A (1 0 1)-oriented surface of tetragonal BeAlSi$_2$As$_4$ (space group I4$_1$/a) was studied in ML-DFT-r2SCAN, where its E$_{surf}$ equals 0.77 J m-2.

Within ML-DFT-HSE06, a (1 0 0)-oriented surface of monoclinic CaAm$_2$O$_{12}$ (space group C2) (from the bulk band edges) is found to have an ionization potential (IP) of 8.23 eV.

Mg4Rh2O3 (space group C2) was studied in ML-DFT-PBEsol, where its modulus of rigidity (G) equals 70 GPa.

Within an ML model of a learned potential, amorphous Si9Ge11Te80 is found to have a density of 5.17 g/cm³.

Mn3Po2Ir3S7 (space group P21/c) was studied in ML-DFT-r2SCAN, where its m$_e$* equals 1.29 mₑ.

glassy ScFeCoCr (atomic ratio Sc:Fe:Co:Cr = 44:26:19:11) was studied in ML-DFT-r2SCAN (remark: a learned potential made the glass), where its density equals 4.99 g/cm³.

hexagonal BaRu$_2$Sc$_9$ (space group P6/mmm) was studied in ML-DFT-r2SCAN, where its incompressibility equals 51.0 GPa.

Within ML-DFT-HSE06, the (001) surface of BiMg2AsO6 (space group Pnma) (from the bulk band edges) is found to have an ionization potential (IP) of 6.74 eV.

Within ML-HSE06 with spin-orbit coupling where it matters, over all directions, orthorhombic Ca$_3$BiO$_7$ (space group Cmcm) is found to have a m$_e$* of 1.98 mₑ.

Pnma Ca2GeO4(010) on P63/mmc MoSe2(0001) was studied in ML-r2SCAN+rVV10 with HSE06 band edges, where its ΔE$_v$ (Ca$_2$GeO$_4$ relative to MoSe$_2$) equals -1.50 eV.

Within ML-DFT-r2SCAN, a (2 1 3)-oriented surface of tetragonal Zr$_8$CoNi$_2$ (space group I4/mmm) is found to have a work function of 3.61 eV.

tetragonal Nb$_2$Ag$_2$Ge$_2$Rh$_4$S$_{15}$ (space group P4mm) was studied in ML-r2SCAN+rVV10, where its Drude plasma frequency equals 1.02 eV.

Within ML-DFT-r2SCAN, ErSi on InAlP2(110) is found to have a specific interfacial energy of -0.33 J m-2.

crystalline HfMoC$_2$/a-HfSiO$_4$ was studied in ML-DFT-r2SCAN (remark: a learned potential made the glass), where its W$_{sep}$ (unrelaxed) equals 1.29 J m-2.

trigonal Sr$_2$Lu$_2$CN$_3$ (space group P$\bar{3}$m1) was studied in ML-DFT-PBEsol, where its ΔH$_f$ equals -1.01 eV atom⁻¹.

InSe monolayer contacted by Ag(110) was studied in ML-r2SCAN+rVV10 with HSE06 band edges (remark: this method failed a lab check), where its n-type barrier height equals 0.10 eV.